| compound | symmetry | case | method | remark | result |
|---|---|---|---|---|---|
| a-Si-B-C (17 at.% B and 13 at.% C, balance Si, 2.531 g/cc) | - | - | ML-r2SCAN+rVV10 | a learned potential made the glass | formation energy 0.30 eV per atom |
| MnLaTeO₆ | P312 | - | ML-r2SCAN+U | - | bulk modulus K 136 GPa |
| Pb₂H₁₀Ti₂Ge₄N₂O₁₂ | P1̄ | (12̄0) slab, from the bulk band edges | ML-r2SCAN+rVV10 | - | ionization potential 5.85 eV |
| P₂S₃ | C2/m | - | ML-r2SCAN+rVV10 | - | ΔEf -0.10 eV per atom |
| In2TaPO6 | I4/m | - | ML-r2SCAN+U | without LO-TO splitting | maximum zone-center phonon frequency (no LO-TO splitting) 998 cm-1 |
| Al₅FeZr₃ | P3̄m1 | (112̄0) slab | ML-RPBE | - | ΔE_ads(CH₃) at the RPBE level 0.19 eV |
| AuFe₆V | R3̄m | (011̄5) slab | ML-DFT (r2SCAN) | - | vacuum work function 4.36 eV |
| BaCaBi3 | Pnna | - | ML-r2SCAN+rVV10 | - | ωp 2.70 eV |
| Ce₂TeSCl₂ | P2/c | (010) slab | ML-r2SCAN+D4 | - | ionization potential 4.61 eV |
| Pd₉ScTe₂ | P4/mmm | - | ML-DFT (r2SCAN) | - | intraband plasma energy at the r2SCAN level 3.07 eV |
| Bi2O(SO4)2 | P-1 | - | ML-DFT (r2SCAN) | - | average lattice thermal conductivity κL at room temperature without isotope scattering (Boltzmann transport equation, r2SCAN) 0.95 W/(m K) |
| Pt₃Ir₄RuCa₂ | P4̄m2 | - | ML-DFT (r2SCAN) | - | ωp 3.47 eV |
| Al₀.₂₅Ga₀.₇₅As₀.₆₈₇₅P₀.₃₁₂₅/InₓAl₁₋ₓP (x = 0.75) heterostructure, strained to GaAs (001) | - | - | ML-HSE06 + spin-orbit coupling | this method failed a lab check | Ec(In₀.₇₅Al₀.₂₅P) - Ec(Al₀.₂₅Ga₀.₇₅As₀.₆₈₇₅P₀.₃₁₂₅) -0.11 eV |
| Zn8GeSi7Sb16 | I-4 | (100) surface | ML-DFT (r2SCAN) | - | E_surf 0.69 J/m^2 |
| Zn₀.₈₇₅Cd₀.₁₂₅S₀.₃₇₅Se₀.₆₂₅/InₓAl₁₋ₓAs (x = 0.125) heterostructure, strained to Zn₀.₆₈₇₅Cd₀.₃₁₂₅Se (001) | - | - | ML-HSE06 + spin-orbit coupling | this method failed a lab check | Ev(Zn₀.₈₇₅Cd₀.₁₂₅S₀.₃₇₅Se₀.₆₂₅) - Ev(In₀.₁₂₅Al₀.₈₇₅As) -0.60 eV |
| CoPd2As6 | Pbca | (001) surface | ML-DFT (r2SCAN) | - | H adsorption energy (r2SCAN) -0.15 eV |